| formula | theory | interfacial energy γ [J m-2] |
|---|---|---|
| ScRh3 on c-BN(110) | ML-r2SCAN meta-GGA | 3.18 |